ML-RPBE gives a tetragonal TiSiS(001) slab in P4/nmm an adsorption energy of CO by RPBE of -0.22 eV. ML-r²SCAN+rVV10 gives orthorhombic NiSi(001)/rhombohedral Bi2Te2S(0001) (remark: this method failed a lab check) a work of separation of 0.66 J/m². ML-r²SCAN gives cubic Zr6Zn23B in Fm-3m a shear modulus of 62 GPa. ML-PBEsol predicts that Ti2Fe5Co6B4 in P4/mbm has a phonon-limited resistivity at 300 K of 57 μΩ cm. ML-r²SCAN+U predicts that a triclinic Li2BeW2O8(1-13) slab in P-1 has a surface energy of 0.57 J/m2. ML-r²SCAN+rVV10 with HSE06 band edges predicts that monolayer GeSe on TiTe2 (remark: this method failed a lab check) has an electron barrier of 1.62 eV. ML-r²SCAN with HSE06 band edges gives N on Cs's site in CsPN2 in C2/c (remark: further charges may be stable) a transition level above valence band (0/-1) of 2.40 eV. ML-r²SCAN gives orthorhombic YMgZrGa in Pmmm a plasma frequency of 3.26 eV. ML-r²SCAN predicts that SrLuAgTe3 in Cmcm has an energy of formation of -1.36 eV/atom. ML-r²SCAN gives a neutral nickel vacancy (VNi) in tetragonal TaNi2Pd in I4/mmm (under nickel-rich conditions) a defect formation energy of 1.74 eV. ML-r²SCAN+rVV10 predicts that orthorhombic SnSiS4 in Aea2 has an energy of formation of -0.54 eV/atom. ML-r²SCAN gives a dilute S solute in Mn in Fd-3m a heat of solution from its element of -0.31 eV. ML-r²SCAN+rVV10 predicts that CdGaAsS in R3m (at 300 K) has an isotopically pure lattice thermal conductivity of 15.0 W/(m K). ML-r²SCAN+rVV10 with HSE06 band edges predicts that a film of fcc Ag(111) on cubic CaS(100) (remark: this method failed a lab check) has an electron barrier of 1.05 eV. ML-r²SCAN gives Mg4V3Cr3In4 in Pmma a shear modulus of 40.4 GPa. ML-r²SCAN predicts that BaMg4Zn9 in I4/mcm has a predicted band gap of 0.00 eV. ML-r²SCAN predicts that an orthorhombic Hf3CaO(001) slab in Cmcm has a surface energy of 1.34 J/m2. ML-r²SCAN+rVV10 gives the Ga(010)–NaF(110) (rock salt type) interface (remark: this method failed a lab check) a work of separation of 0.50 J/m². ML-r²SCAN with HSE06 band edges predicts that Y3Au2 on AlN(0001) (remark: this method failed a lab check) has an electron barrier of 2.56 eV. ML-r²SCAN+rVV10 gives NaY(SO4)2 in C2/m a hole mass of 4.2 m_e. ML-r²SCAN+rVV10 predicts that amorphous La76Zr24 oxynitride with 30% N (remark: a learned potential made the glass) has a density of 5.98 g/cm³. ML-r²SCAN+rVV10 gives orthorhombic C24H26Nb4S2 in I212121 a mean electron mass of 7.0 m_e. ML-r²SCAN+rVV10 with HSE06 band edges predicts that monolayer MoS2 on NiTe2 (remark: this method failed a lab check) has an electron barrier of 0.54 eV. ML-r²SCAN+U and HSE06 predicts that orthorhombic NaCdVO4 in Pnma has a static permittivity of 9.4.